Estimates, from a fitted model

# ML-estimated total thermal conductivity [W m⁻¹ K⁻¹]; ML-estimated linear thermal expansion coefficient [10⁻⁶ K⁻¹]; ML-estimated bulk modulus [GPa]; ML-estimated highest zone-centre phonon frequency [cm-1]; ML-estimated mean atomic volume [Å³/atom]
K₃NbSe₄: 0.93 32.6 17.1 313 32.5
Cu₀.₆Zn₀.₄Cr₂S₄: 3.32 8.9 94 404 17.45
CaMoSe₄: 1.70 15.7 37.7 352 26.4
Hg₀.₇₂Be₀.₂₈O: 2.46 13.8 72 895 13.99
FeAgSeO: 2.60 10.1 56 528 18.44
MgSnAs₂: 5.6 4.8 54 300 27.1
RbSb₀.₉₉Nb₀.₀₁O₃ (No. 38): 3.17 14.6 75 770 16.06
NdHoO₃: 2.18 9.1 152 607 14.60
Ca₁.₀₀₈Mg₀.₉₈₄Mn₀.₀₀₃Fe₀.₀₀₅Bi₀.₃C₂O₅.₇: 3.82 12.5 97 1449 11.30
Cd₂Ge: 12.1 18.5 59 144 22.7
Si₂Pt: 30.1 9.8 171 398 15.51
RbBiSeO: 0.72 21.9 34.6 509 26.4
Ca₂MgAs₂: 2.17 14.2 46.6 293 25.3
La₃SbSe₂S: 1.11 11.4 60 254 28.8
KZnBi: 2.11 25.8 26.3 171 32.1
Ba₂MgW₀.₈Mo₀.₂O₆: 3.87 10.3 133 814 13.29